Machine-learning estimates, not calculations

crystal & space group & system & functional & remark & result \\
\hline
sinoite (Si2N2O) & - & Ga on the N sublattice paired with Be occupying one Si site at nearest-neighbour distance & surrogate HSE06 & shallow levels aren't counted & location of ε(-1/-2) above the valence band edge 4.19 eV \\
alpha-Al2O3 & R-3c & Li_Al-Ti_Al pair & estimated HSE06 & shallow levels aren't counted & distance of the -2/-3 level below the conduction band 0.74 eV \\
monoclinic ZrO2 & - & Mo_Zr-Si_Zr complex & ML-HSE06 & shallow levels aren't counted & thermodynamic +2/+1 level above the valence band 3.01 eV \\
rutile TiO2 & - & nearest-neighbor pair of the O vacancy and Ba in place of one Ti atom & surrogate HSE06 & shallow levels aren't counted & transition level above valence band (+2/0) 0.98 eV \\
4H-SiC & - & Al on C's site next to Sc on Si's site & ML-HSE06 & shallow levels aren't counted & E(-1/-2) − E_VBM 2.52 eV \\
LaAlO3 & - & interstitial Zr atoms carrying total charge +4, rhombohedral & ML-predicted HSE06 & - & migration enthalpy 2.28 eV \\
β-Si3N4 & - & C on N's site next to Cd on Si's site & ML-HSE06 & shallow levels aren't counted & transition level below conduction band (+1/0) 4.73 eV \\
zinc-blende GaAs & - & La atom occupying a Ga site paired with substitutional Re on the Ga sublattice & surrogate HSE06 & - & binding energy (positive if they attract) (between neutral defects) 0.19 eV \\
hexagonal La2O3 & - & As_O-Sc_La complex & ML-predicted HSE06 & shallow levels aren't counted & location of ε(+3/+1) above the valence band edge 2.24 eV \\
wurtzite AlN & - & zinc in place of one aluminum atom beside a manganese atom occupying an aluminum site & surrogate HSE06 & - & binding energy for Mn_Al(+1) + Zn_Al(0) → Mn_Al–Zn_Al(+1) 0.92 eV \\
baddeleyite-type HfO2 & - & Al on Hf's site next to interstitial Co & surrogate HSE06 & - & binding energy (positive if they attract) (Fermi level at the host's own trapped hole's level) 0.77 eV \\
alpha-BeO & - & first-neighbour pair formed by one Cl atom in place of a host O atom and the Mg_Be substitutional defect & estimated HSE06 & shallow levels aren't counted & +2/+1 ionization level above the VBM 0.31 eV \\
rutile GeO2 & - & P at a Ge site next to a N interstitial & ML-predicted HSE06 & - & binding energy (positive if they attract) (P_Ge(+1) + N_i(-1) → P_Ge–N_i(0)) 1.17 eV \\
wurtzite ZnO & P63mc & H at an interstitial site and the Zn interstitial side by side & surrogate HSE06 & - & binding energy at E_F = mid-gap -0.88 eV \\
β-Ga2O3 & - & nearest-neighbor pair of tungsten substituting for gallium and chlorine on the oxygen site & ML-estimated HSE06 & - & binding energy (positive if they attract) (between neutral defects) 0.01 eV \\
HfZrO4 & Pc & F_O-Si_Hf pair, an ordered alloy & ML-HSE06 & - & binding energy (Fermi level at mid-gap) 0.54 eV \\
molybdenite (MoS2) & P63/mmc & W substituting for Mo and the Al-on-Mo substitution side by side & ML-HSE06 & - & binding energy at E_F = the conduction band's bottom -0.17 eV \\
zinc-blende ZnSe & - & interstitially diffusing Mo carrying total charge 0 & estimated HSE06 & - & activation energy for migration 1.07 eV \\
germanium & - & 1NN complex of In at a site normally held by Ge with Te occupying one Ge site & ML-HSE06 & - & binding energy (positive if they attract) (In_Ge(-1) + Te_Ge(+2) → In_Ge–Te_Ge(+1)) 0.89 eV \\
Si & - & defect pair of a substitutional In impurity and a vanadium interstitial defect & ML-predicted HSE06 & - & association energy (neutral pair from neutral constituents, isolated defects minus complex) 1.54 eV \\
sphalerite (ZnS) & - & nearest-neighbour pair of the Ga-on-Zn substitution and interstitial Co & estimated HSE06 & - & defect-pair binding energy for Ga_Zn(+1) + Co_i(+2) → Ga_Zn–Co_i(+3) -0.92 eV \\
SnO2 & - & interstitially diffusing Ti [+2], rutile & estimated HSE06 & - & migration barrier 1.13 eV \\
CaF2 & - & F-site I with an adjacent F vacancy [+1], fluorite-type & surrogate r2SCAN & - & migration barrier 2.04 eV \\
cuprite Cu2O & - & interstitial Ca, q = +2 & surrogate HSE06 & - & activation energy for migration 0.34 eV \\
GaP & F-43m & -2 state of Hf(Ga) diffusing via V(Ga), zinc-blende & estimated r2SCAN & - & migration energy 2.09 eV \\
cubic BN & - & first-neighbour pair formed by Li at an interstitial site and one Co atom in an interstitial position & ML-predicted HSE06 & - & binding energy at E_F = the valence band's top -1.12 eV \\
GaN & - & Cd in interstitial configuration [0], wurtzite & estimated r2SCAN & - & migration barrier 0.88 eV \\
B1 MgO & - & 1NN complex of the In-on-Mg substitution with a single Fe atom replacing Mg & ML-HSE06 & - & binding energy (positive if they attract) (Fermi level at the valence band's top) -0.87 eV \\
litharge-type SnO & - & B on Sn's site next to F on O's site & ML-estimated HSE06 & - & defect-pair binding energy for B_Sn(+1) + F_O(+1) → B_Sn–F_O(+2) 0.24 eV \\
ZnTe & F-43m & S hopping via vacancies, zinc-blende, on Te's site, paired with a vacancy of Te, charge 0 & ML-HSE06 & - & migration barrier 2 eV \\
hafnon (hafnium(IV) silicate) & - & vanadium at an interstitial site neighboring Cu at an interstitial site & surrogate hybrid DFT (HSE06) & shallow levels aren't counted & transition level above valence band (+3/+2) 3.08 eV \\
WSe2 & - & Sn interstitial in charge state +2, bulk 2H & estimated r2SCAN & - & migration barrier 1.53 eV \\